monoclinic Ti2GaC2(10-1) slab (C2/c)
functional: ML-BEEF-vdW, on RPBE's structures
BEEF-vdW chlorine adsorption energy E_ads: -1.61 eV